These calculated values have been blurred a little, so none is exact

Calculations on a complex of substitutional Y on the Hf site and La substituting for Hf at nearest-neighbour separation in baddeleyite-type HfO2 with approximate HSE06 (remark: the host may rearrange around La_Hf–Y_Hf(0)) yield a binding energy in the neutral charge state of 1.33 eV.

With approximate HSE06, we obtain for a B_Si substitution next to sulfur on the silicon site in silicon a thermodynamic charge transition level (+1/0) from the valence band of 1.3 eV.

Calculations on B-site Ga with an adjacent B vacancy in the -3 charge state in zinc-blende BAs with approximate r2SCAN (remark: The r2SCAN search in 216 sites also met a path whose top is at only about 3.4 eV) yield a rate-limiting migration barrier (in all three dimensions) of 3.52 eV.

With approximate HSE06, we obtain for the V_Y-H_i complex in cubic Y2O3 (Ia-3) an energy gain upon v_Y(-3) + H_i(+1) → v_Y–H_i(-2) of 1.42 eV.

Calculations on a single Y atom replacing Zr next to Ta substituting for Zr in monoclinic ZrO2 (P21/c) with approximate HSE06 yield a fixed-charge binding energy for Ta_Zr(0) + Y_Zr(-1) → Ta_Zr–Y_Zr(-1) of 0.44 eV.

Calculations on the Nb_W-V_W complex in bulk 2H-WSe2 with approximate HSE06 yield a binding energy (positive if they attract) (Fermi level at the conduction band's bottom) of -0.13 eV.

Calculations on the N_O-H_i pair in hexagonal La2O3 (P-3m1) with approximate HSE06 yield an equilibrium binding energy at the conduction band's bottom of -0.22 eV.

With approximate r2SCAN, we obtain for the interstitial Br atom in charge state -1 in ZnSe (F-43m) (zinc-blende) a migration barrier (in all three dimensions) of 0.47 eV.

Calculations on the Ag_Zn-Cl_O complex in wurtzite ZnO with approximate HSE06 yield a defect-pair binding energy for Ag_Zn(0) + Cl_O(+1) → Ag_Zn–Cl_O(+1) of 0 eV.

With approximate HSE06, we obtain for Si on Al's site next to Ti on Al's site in wurtzite AlN (remark: at or just beyond a band edge in HSE06) a location of ε(-1/-2) above the valence band edge of 5.94 eV.

With approximate HSE06, we obtain for the Y_Hf-H_i complex in Hf0.5Zr0.5O2 in hafnia's polar orthorhombic form, with Hf and Zr in alternate (001) planes a fixed-charge binding energy for Y_Hf(-1) + H_i(-1) → Y_Hf–H_i(-2) of -0.03 eV.

With approximate r2SCAN, we obtain for Ca hopping via vacancies in GaSb (F-43m) (zinc-blende, on Ga's site, paired with a vacancy of Ga, charge -4) (remark: The guest and the vacancy have formal charges of one sign, so they may repel, and be kept together only by the definition) a rate-limiting migration barrier (in all three dimensions) of 2.11 eV.

With approximate HSE06, we obtain for the O_P-H_i complex in zinc-blende InP a Fermi-level-dependent binding energy at mid-gap of 0.74 eV.

Calculations on a single B atom replacing Ga immediately neighbouring one F atom in place of a host N atom in wurtzite GaN with approximate HSE06 yield a binding energy (Fermi level at the conduction band's bottom) of 1.34 eV.

Calculations on a V_N vacancy beside P substituting for Si in β-Si3N4 with approximate HSE06 (remark: P_Si–v_N can rearrange into a lower defect) yield a binding energy of the complex formed via P_Si(+1) + v_N(-1) → P_Si–v_N(0) of 2.82 eV.

With approximate HSE06, we obtain for O in place of one As atom next to the Ga vacancy in zinc-blende GaAs (F-43m) (remark: v_Ga can rearrange into a lower defect) a fixed-charge binding energy for O_As(+1) + v_Ga(-1) → O_As–v_Ga(0) of 1.7 eV.